Task: estimate the ML-HSE06 result for amorphous Si50Sr50 oxynitride with 17% N (remark: a learned potential made the glass).
Answer: estimated gap with tail states 4.1 eV

Q: What does ML-r2SCAN+rVV10 with HSE06 band edges give for scheelite CaWO₄(101) with a fcc Pd(111) overlayer (remark: this method failed a lab check)?
A: The electron barrier is 2.6 eV.

Q: What does ML-r2SCAN+rVV10 give for K5Re(HN)6 (P21)?
A: The estimated band gap is 3.0 eV.

Task: estimate the ML-r2SCAN+rVV10 result for monoclinic Cl₄O₂Rb₂U (C2/m) (temperature: 300).
Answer: mean lattice thermal conductivity with one isotope of each element at 300 K by the Boltzmann equation in r2SCAN 0.5 W/(m K)

Task: estimate the ML-HSE06 result for the Sr_S defect in trigonal O₂₄S₆Sr₃Y₂ (P3) (remark: further charges may be stable).
Answer: transition level above valence band (0/-1) 2.5 eV

Task: estimate the ML-r2SCAN+rVV10 with HSE06 band edges result for monoclinic In₂Ge₂O₇(111) with a monoclinic Ni₃Sn₄(100) overlayer (remark: this method failed a lab check).
Answer: electron barrier 0.3 eV

Q: What does ML-r²SCAN give for monoclinic CuNi₃V₆Zr₂ (Cm)?
A: The formation energy is -0.1 eV per atom.

Q: What does ML-r²SCAN give for the Cr₃Ti/amorphous Al₂O₃ interface (remark: a learned potential made the glass; this method failed a lab check)?
A: The effective work function is 3.9 eV.

Task: estimate the ML-r2SCAN with HSE06 band edges result for the Cr_Hf defect in monoclinic Hf₃O₈Sr₂ (C2/m) (at the defect's most favorable μ limit) (remark: further charges may be stable).
Answer: formation energy with Fermi level in mid gap 0.8 eV

Task: estimate the ML-r²SCAN result for hexagonal Ag₃Al₂La (P6/mmm).
Answer: formation energy -0.3 eV per atom

Task: estimate the ML-r²SCAN result for Zn16NbSi15O48 (P1).
Answer: bulk modulus 85 GPa

Task: estimate the ML-r²SCAN result for orthorhombic Cr₂KLaO₈ (P2₁2₁2₁).
Answer: estimated band gap 3.1 eV

Q: What does ML-HSE06 on a learned potential's paths give for Sr migration by the vacancy mechanism in SrO (Fm-3m) (charge: 2, path: the easiest)?
A: The migration barrier is 1.7 eV.

Q: What does ML-r2SCAN+rVV10 give for the (010) face of orthorhombic GeKMgNaO₄ (Pca2₁)?
A: The ionization energy is 4.5 eV.

Task: estimate the ML-r2SCAN+rVV10 result for monoclinic C₆H₈ClNO (P2).
Answer: electron effective mass 5 electron masses

Q: What does ML-r²SCAN give for rhombohedral As₃CMo₆ (R3)?
A: The bulk modulus is 223 GPa.